ML estimates for known or invented materials (not simulated directly):

Task: estimate the ML-r2SCAN result for Cr8S6SbSi (Pma2).
Answer: formation energy per atom -0.66 eV/atom

Q: What does ML-r2SCAN give for Zn$_{3}$Sn$_{3}$Hf$_{2}$ (Pmmm)?
A: The formation energy per atom is -0.15 eV/atom.

Task: estimate the ML-r2SCAN result for Sn$_{2}$GaLa$_{8}$ (C2/m).
Answer: formation energy per atom -0.50 eV/atom

Q: What does ML-r2SCAN give for Ag$_{2}$Cd$_{3}$Sc$_{3}$KCl$_{18}$ (P$\bar{3}$1c)?
A: The formation energy per atom is -1.82 eV/atom.

Q: What does ML-r2SCAN give for AuPtSbO$_{6}$ (P$\bar{1}$)?
A: The formation energy per atom is -0.73 eV/atom.

Q: What does ML-r2SCAN give for Mo6UO12 (R-3)?
A: The formation energy per atom is -2.24 eV/atom.

Task: estimate the ML-r2SCAN result for Cu$_{7}$ZnTl$_{7}$Li$_{9}$F$_{46}$ (P4$_{2}$nm).
Answer: formation energy per atom -2.28 eV/atom

Q: What does ML-r2SCAN give for Al$_{4}$Cu$_{3}$PS$_{6}$ (R3)?
A: The formation energy per atom is -0.92 eV/atom.

Task: estimate the ML-HSEsol result for Hg$_{15}$PbTe$_{8}$Se$_{16}$ (Cm).
Answer: formation energy per atom -0.17 eV/atom

Q: What does ML-r2SCAN+rVV10 give for MnBiSbSeS$_{3}$ (Cmc2$_{1}$)?
A: The formation energy per atom is -0.56 eV/atom.

Task: estimate the ML-HSEsol result for Bi16N7S16Tl (Pmm2).
Answer: formation energy per atom -0.13 eV/atom